Surrogate-model predictions

formula, method, ideal work of separation [J/m^2]
I41md NbP(001) on P-62m TaN(10-11), estimated r²SCAN+rVV10, 3.8
cubic MgSe(100) on cubic SnTe(100), estimated r²SCAN+rVV10, 0.3